Surrogate-model predictions

β-Ga2O3 (space group C2/m), nearest-neighbor pair of a Na interstitial and Te substituting for O | ML-HSE06 | neutral-state association energy 0.2 eV
4H-silicon carbide, complex of the carbon self-interstitial and vanadium in an interstitial position | ML-predicted HSE06 | binding energy Eb for C_i^-1 + vanadium_i^0 -> (C_i-vanadium_i)^-1 (> 0 is attractive) 3.16 eV
wurtzite AlN, Sc-on-Al substitution adjacent to the Lu_Al substitutional defect | ML-predicted HSE06 | binding energy associated with Lu_Al(+1) + Sc_Al(0) → Lu_Al–Sc_Al(+1) 0.01 eV
monoclinic HfO2, aluminum atom occupying a hafnium site paired with beryllium on the hafnium site | surrogate HSE06 | binding energy, neutral complex from neutral partners 1.5 eV
theta-Al2O3 (space group C2/m), nearest-neighbor pair of gallium substituting for aluminum and chlorine at an oxygen site | ML-HSE06 | pair binding energy (Cl_O(+1) + Ga_Al(0) → Cl_O–Ga_Al(+1)) 0.15 eV
bixbyite In2O3 (space group Ia-3), one Hf atom in place of a host In atom with a vacant O site as its nearest neighbour | ML-HSE06 | binding energy for E_F pinned at the conduction band's bottom -0.56 eV
silicon, Sc on Si's site next to interstitial Co | ML-estimated HSE06 | pair binding energy for a Fermi level at the conduction band's bottom 0.74 eV
wurtzite GaN (space group P63mc), Ti substituting for Ga in the first coordination shell of the Zn_Ga substitutional defect | surrogate HSE06 | binding energy (positive if they attract) (between neutral defects) 3.14 eV
ZB GaAs, La occupying one Ga site directly beside one F atom in an interstitial position | ML-estimated HSE06 | energy lowering upon pairing, La_Ga(0) + F_i(-1) → La_Ga–F_i(-1) 0.45 eV
rutile GeO2, B atom occupying a Ge site paired with a Sn atom occupying a Ge site | ML-predicted HSE06 | fixed-charge binding energy (q = +1) 0.33 eV